## AuInHf4 (C2/m)
ML-DFT (r2SCAN) results
width of hyperbolic range: 0.000 eV

## Y₂AgAl₄Ge₃ (P4̄m2)
ML-DFT (r2SCAN) results
width of hyperbolic range: 0.000 eV

## Zr₂ZnAl₃ (Pmm2)
ML-DFT (r2SCAN) results
width of hyperbolic range: 0.000 eV

## La₁₂Ge₂Te₃P₃S₄ (R3m)
ML-DFT (r2SCAN) results
width of hyperbolic range: 0.000 eV

## Ba3Ga9In2 (Immm)
ML-DFT (r2SCAN) results
width of hyperbolic range: 0.000 eV

## YInMg₄ (Immm)
ML-DFT (r2SCAN) results
width of hyperbolic range: 0.000 eV

## CaMgGa₃ (Cmcm)
ML-DFT (r2SCAN) results
width of hyperbolic range: 0.005 eV

## SrPd4Zn6 (P-6m2)
ML-DFT (r2SCAN) results
width of hyperbolic range: 0.000 eV